Approximate values from a learned model for materials that may not exist (not calculations):

Calculations on C18H12Cl3OP (P-1) (calculated at 300 K) with ML-DFT (r2SCAN) yield a c-axis phonon thermal conductivity kph of 1.3 W m⁻¹ K⁻¹.
Calculations on Ca3Sr2Zn2 (C2/m) with ML-DFT (r2SCAN) yield an interband part of Im ε(ω) at a photon energy of 3 eV of 2.6.